# Approximate values from a learned model for possibly hypothetical materials (not simulated directly)

When amorphous 63SiO2-37ZrO2 (mol%) is calculated with ML-r2SCAN+rVV10 (remark: a learned potential made the glass), the E_form is -3.2 eV per atom.
We ran ML-r2SCAN+rVV10 with HSE06 band edges on a monoclinic NbSb2(20-1) contact on cubic Sc4C3(110) (remark: this method failed a lab check) and found that its Schottky barrier to the conduction band is 0.8 eV.